Surrogate-model predictions

orthorhombic Ti$_3$B$_4$ (001) on cubic TiRu (100) by estimated r²SCAN+rVV10 → W$_{sep}$ 4.46 J m⁻²
D03 LaMg$_3$ (110) on hexagonal TaB$_2$ (10$\bar{1}$1) by estimated r²SCAN+rVV10 → W$_{sep}$ 2.56 J m⁻²
P63/mmc Sr(0001) on I4/mcm Cr5B3(112) by estimated r²SCAN+rVV10 → W$_{sep}$ 2.5 J m⁻²
C15 ScNi$_2$ (111) on hexagonal WN (10$\bar{1}$2) by estimated r²SCAN+rVV10 → W$_{sep}$ 4.5 J m⁻²